Surrogate-model predictions (not simulated directly)

Calculations on NbInSi [Cmcm] with ML-r2SCAN meta-GGA yield an estimated band gap of 0.00 eV.
Calculations on the (011) surface of InPO4 [Cmcm] with ML-RPBE yield an adsorption energy of OH by RPBE of 1.76 eV.
With ML-r2SCAN meta-GGA, we obtain for tetragonal PaNi2Al intermetallic [#129] a formation energy of -0.44 eV/atom.
With ML-r2SCAN with HSE06's shift, we obtain for amorphous Lu59B41 oxide (remark: a learned potential made the glass; this method failed a lab check) an estimated Tauc gap of 5.94 eV.
Calculations on N on the Fe site in trigonal gallium iron cobalt nitride Ga4Fe3CoN8 [#156] with ML-HSE06 hybrid DFT (remark: further charges may be stable) yield a transition level above valence band (+1/0) of 0.89 eV.
With ML-r2SCAN+rVV10, we obtain for cubic GaP(110) deposited on tetragonal SnO2(100), fit 2 (remark: this method failed a lab check) a work of separation of 0.98 J/m².
Calculations on orthorhombic As2GaBi2 [#36] with ML-HSE06 hybrid DFT yield an estimated band gap of 0.00 eV.
Calculations on tetragonal sodium cerium oxide NaCeO2 [#141] with ML-r2SCAN meta-GGA yield an electronic permittivity of 4.15.
With ML-r2SCAN+U, we obtain for monoclinic zirconium titanium bromide ZrTiBr4 [#8] a hole mass of 2.35 m_e.
With ML-r2SCAN+rVV10, we obtain for the (0001) surface of trigonal strontium calcium arsenide SrCa2As2 [#164] (from the bulk band edges) an ionization energy of 3.06 eV.
Calculations on cubic V3Sb(111) deposited on β-W(100) with ML-r2SCAN+rVV10 (remark: this method failed a lab check) yield a work of separation of 6.09 J/m².
Calculations on rhombohedral calcium indium telluride CaIn2Te4 [#166] with ML-r2SCAN+rVV10 yield a formation energy of -0.81 eV/atom.
Calculations on a neutral Ag vacancy in AgAl3 [P2/c] (Ag-rich) with ML-r2SCAN meta-GGA yield a formation energy of 0.56 eV.
With an ML model of a dielectric-dependent hybrid + spin-orbit coupling, we obtain for the La0.5Bi0.5Al0.25Sc0.75O3/Sr0.5Pb0.5TiO3 heterojunction (substrate: PbSnSe3(001)) (remark: this method failed a lab check) an electron barrier from the first layer into the second of -0.97 eV.
Calculations on RhPb/GaAs(001) with ML-r2SCAN meta-GGA yield an interface energy of 0.56 J/m².
With ML-r2SCAN meta-GGA, we obtain for (Yb,Lu)O_x-inserted amorphous SiO2/HfO2 (inserted cations: 75% Yb, 25% Lu) (remark: a learned potential made the glass; this method failed a lab check; the HfO2 is largely crystalline) a threshold shift of -0.262 V.
With ML-r2SCAN+rVV10, we obtain for triclinic SnAu2BaSe3S [#1] (remark: without LO-TO splitting) a highest zone-center phonon frequency of 319 cm-1.
Calculations on the (110) surface of Na3TaNb2O6(BiO3)2 [Cm] with ML-r2SCAN meta-GGA yield a surface energy of 0.85 J/m2.
With an ML model of a learned potential, we obtain for Ge0.12Si0.78Te0.1 glass a density of 3.96 g/cm³.
Calculations on ScRhAl2 [Cmcm] with ML-r2SCAN meta-GGA yield a bulk modulus of 116 GPa.
Calculations on tetragonal PbClF(001) deposited on cubic TiN(100), fit 2 with ML-r2SCAN+rVV10 (remark: this method failed a lab check) yield a work of separation of 0.57 J/m².
Calculations on Cs3NaTa4W4N16 [P-1] with ML-r2SCAN meta-GGA yield an electronic permittivity of 5.38.
With ML-r2SCAN meta-GGA, we obtain for the (311) surface of cubic CuAl2 (copper dialuminide) [#227] a surface energy of 1.20 J/m2.
Calculations on Ba4CaBeSi4O14 [P1] with ML-r2SCAN meta-GGA yield a mean electron effective mass of 0.50 m_e.